Estimates, from a fitted model

# ML-estimated band gap [eV]
Sr$_{0.02}$Ba$_{0.98}$S: 3.78
GaScBa$_2$Te$_5$: 0.98
LuTlP$_2$S$_7$: 2.63
GdK$_5$S$_4$O$_{16}$: 6.24
Sm0.92Co0.08N: 1.32
Cd$_3$YP$_3$: 1.08
SrH$_2$Si$_{0.6}$Ge$_{1.4}$O$_4$: 4.67
Lu$_{0.46}$Nd$_{0.54}$VO$_4$ (space group No. 141): 3.59